Machine-learning estimates, not calculations

{"formula": "GeO2", "sg": "P3121", "case": "Cr in interstitial configuration [+1], α-quartz", "xc": "ML-HSE06", "migration barrier [eV]": 0.38}
{"formula": "SiC", "case": "0 state of Nb(C) diffusing via V(C), 3C", "xc": "ML-r2SCAN", "migration energy [eV]": 5.48}
{"formula": "SnO2", "sg": "P42/mnm", "case": "vanadium migration by the interstitial mechanism, rutile, charge +2", "xc": "ML-DFT-HSE06", "migration barrier [eV]": 0.98}
{"formula": "Y2O3", "case": "Se interstitial, q = 0, bixbyite", "xc": "surrogate HSE06", "activation energy for migration [eV]": 1.31}